| crystal | symmetry | method | adsorption energy of F by HSE06 [eV] |
|---|---|---|---|
| ZnReSi(1 0 0) surface | Pm | an ML model of the study of adsorption in HSE06 (starting from r2SCAN's structures) | -0.91 |